Machine-learning estimates

SrSi/GaN(000-1) contact by ML-r²SCAN with HSE06 band edges (remark: this method failed a lab check) => electron barrier height 1.29 eV
Ba/AlGaAs2(001) contact by ML-r²SCAN with HSE06 band edges (remark: this method failed a lab check) => electron barrier height 0.80 eV
RhSb/ZnSe(110) contact by ML-r²SCAN with HSE06 band edges (remark: this method failed a lab check) => electron barrier height 1.23 eV
BeCu on CdTe(001) by ML-r²SCAN with HSE06 band edges (remark: this method failed a lab check) => electron barrier height 0.36 eV